Estimated by a model fitted to DFT

HfSiO4 (#141), vacancy on the O sublattice complexed with Hf-site W
functional: ML-predicted HSE
binding energy (positive if they attract) (between neutral defects): 0.87 eV

Cu2O (#224), Cu-site Sb complexed with Cu-site Mg
functional: surrogate HSE
binding energy (positive if they attract) (Mg_Cu(+1) + Sb_Cu(0) → Mg_Cu–Sb_Cu(+1)): 0.43 eV